ML-r2SCAN gives a (061) slab of NbSi₂ (niobium disilicide) (Cmcm) a surface formation energy of 1.96 J m⁻².